# Values estimated by a neural network for materials that may not exist

HfZr2NiCu2Rh3 (I4/mcm) was studied in ML-r2SCAN, where its ΔEf equals -0.6 eV atom⁻¹.
Sr₃CaCl₈ (I4/mmm) was studied in ML-r2SCAN, where its mh equals 1.9 mₑ.
a cubic K₂SiF₆(111)/hexagonal CdSe(112̄0) heterostructure was studied in ML-r²SCAN+rVV10 with HSE06 band edges, where its valence band offset ΔEv (positive if lower in CdSe) equals -4.0 eV.
Within ML-HSE06, Sr2GdO4 (P-62m) is found to have an estimated energy gap of 0.2 eV.
Within ML-r2SCAN, a neutral lanthanum vacancy defect in La₂Pt₃IrGe₄ (P4mm) (under lanthanum-rich conditions) is found to have an E_form of 4.8 eV.
CuScSnO4 (Imma) was studied in ML-r2SCAN (remark: without LO-TO splitting), where its ω_max(Γ) equals 645 1/cm.
Within ML-HSE06, Ag₂BiMnS₄ (Pmn2₁) is found to have an estimated energy gap of 0.0 eV.
KTa0.25Nb0.75O3/BiAl0.25Sc0.75O3, strained to LSAT (001) was studied in an ML model of a dielectric-dependent hybrid with spin–orbit coupling (remark: this method failed a lab check), where its valence band offset ΔEv (positive if lower in BiAl₀.₂₅Sc₀.₇₅O₃) equals -1.0 eV.